These calculated values have been blurred a little, so none is exact.

We consider a Ba–W defect pair (BaHf–WHf) in monoclinic hafnium(IV) oxide (P21/c, no. 14) (remark: the host may rearrange around Ba_Hf(0)), for which the approximate HSE06 E_bind (neutral defects, positive = bound) is about 5.2 eV.
Approximate HSE06 predicts the E_bind (neutral defects, positive = bound) for a C–Hf defect pair (CO–HfAl) in α-aluminum(III) oxide to be 3.94 eV.
The entry for a Si–vacancy defect pair (SiGa–VGa) in monoclinic gallium sesquioxide (remark: Si_Ga–v_Ga can rearrange into a lower defect; v_Ga can rearrange into a lower defect) records the approximate HSE06 E_bind (neutral defects, positive = bound) as 3.1 eV.
Within the approximate HSE06 approximation, the metastable E(+1/0) - E_VBM for a N–N defect pair (NO–NO) in θ-aluminum(III) oxide (C2/m, no. 12) takes the value about 0.7 eV.
In the case of As for Si in plane 2 (site 3, with 1 Ti, 2 Ge and 2 Si as neighbours) at a contact of amorphous Ti0.62(Si,Ge)0.38 on Si0.5Ge0.5, sample 2, the ΦBn shift from approximate r²SCAN (VASP, unrelaxed, k points: 2) is -0.26 eV.
At the approximate HSE06 level, the E_bind (neutral defects, positive = bound) for a F–F defect pair (FN–FN) in wurtzite gallium mononitride is 1.04 eV.
The approximate r2SCAN result for the solute–vacancy pair binding energy (negative = repulsive) of the Si–vacancy pair moving on the Ru sublattice in hcp elemental ruthenium (P63/mmc, no. 194) is about 0.32 eV.
Q: What is the approximate r²SCAN (Ansatz, unrelaxed) segregation energy ΔE_seg vs. bulk for a-Co0.50Si0.50/Si (contact sample 1, dopant: P_Si, plane 4, site 2, NN: 4 Si)? A: about -0.5 eV.
If approximate r2SCAN is used for Sn migration by the vacancy mechanism in GaP (F-43m, zinc-blende, on Ga's site, paired with a vacancy of Ga, charge -2), the resulting migration barrier for 3D diffusion is 2.31 eV.
Turning to a Si–H defect pair (Si_Hf–H_i) in hafnon (hafnium(IV) silicate) (remark: some electrons of Si_Hf–H_i(-3) may be the host's own), the approximate PBE0 E(−1/−3) - E_VBM amounts to 7.01 eV.
The predicted valence-band offset (In2Se3-down minus MoSe2) for monolayer molybdenum diselenide stacked on monolayer In2Se3-down (remark: this method failed a lab check: barrier for holes), using approximate r²SCAN+rVV10 with HSE06 band edges, is about -0.2 eV.
Density functional theory with approximate r2SCAN puts the highest TS energy among impurity hops for the Si–vacancy pair moving on the Zn sublattice in zinc-blende ZnTe (F-43m, no. 216, q = 0) at about 2.21 eV.
The approximate HSE06 E_bind (Fermi energy at the valence band edge, positive = bound) for a P–Re defect pair (PS–ReMo) in molybdenite (moly disulfide) (P63/mmc, no. 194) (remark: the donor level of Re_Mo is probably too deep) is 0.4 eV.
Next is Si interstitial migration in tetragonal tin(II) oxide (P4/nmm, no. 129, q = +2) (remark: r2SCAN's barrier changed by +0.76 eV from the smaller supercell to the larger, so it may not be converged in the cell's size; The r2SCAN search in 216 sites also met a path whose top is at only about 1.3 eV), where approximate r2SCAN puts the migration energy for two-dimensional diffusion in the (0 0 1) plane at 1.5 eV.
Within the approximate r2SCAN approximation, the solute–vacancy pair binding energy (negative = repulsive) for the Al–vacancy pair moving on the Ni sublattice in fcc nickel (Fm-3m, no. 225) takes the value 0.07 eV.
Within approximate r²SCAN+rVV10, the interfacial cleavage energy for the interface between CuZn (110) and orthorhombic perovskite-type lanthanum gallate (100) (remark: this method failed a lab check: a work of adhesion's change between two substrates) comes to 0.74 J m⁻².
